Surrogate-model predictions

formula  space group  system  method  remark  result
4H-SiC  -  H–Ni complex (H$_{i}$–Ni$_{C}$)  ML-estimated HSE06  -  binding energy of the complex for Ni$_{C}^{×}$ + H$_{i}$′ ⇌ (Ni$_{C}$–H$_{i}$)′ (positive means attraction) 1.45 eV
β-Ga2O3  C2/m  Be on Ga's site next to Nb on Ga's site  surrogate HSE06  shallow levels aren't counted  (2+/+) defect level above the top of the valence band 0.33 eV
alpha-Al$_{2}$O$_{3}$  -  S–Fe complex (S$_{O}$–Fe$_{Al}$)  ML-estimated HSE06  shallow levels aren't counted  (2+/+) defect level above the top of the valence band 1.52 eV
GaN  -  Be–Ti complex (Be$_{i}$–Ti$_{Ga}$)  ML-HSE06  -  binding energy of the complex for Ti$_{Ga}^{×}$ + Be$_{i}^{••}$ ⇌ (Ti$_{Ga}$–Be$_{i}$)$^{••}$ (positive means attraction) 0.36 eV
monoclinic HfO$_{2}$  -  F–Se complex (F$_{i}$–Se$_{O}$)  estimated HSE06  -  binding energy of the complex for Se$_{O}^{••}$ + F$_{i}$′ ⇌ (Se$_{O}$–F$_{i}$)$^{•}$ (positive means attraction) 1.8 eV
low quartz (SiO$_{2}$)  -  vacancy–Sn complex (Va$_{Si}$–Sn$_{Si}$)  ML-predicted HSE06  -  binding energy of the complex for neutral pair from neutral constituents (positive means attraction) 1.53 eV
GaP  -  Cr–N complex (Cr$_{i}$–N$_{P}$)  ML-predicted HSE06  shallow levels aren't counted  (2+/+) defect level above the top of the valence band 0.14 eV
C-type Y$_{2}$O$_{3}$  -  vacancy–Ga complex (Va$_{Y}$–Ga$_{Y}$)  ML-estimated HSE06  shallow levels aren't counted  (0/−) defect level above the top of the valence band 1.92 eV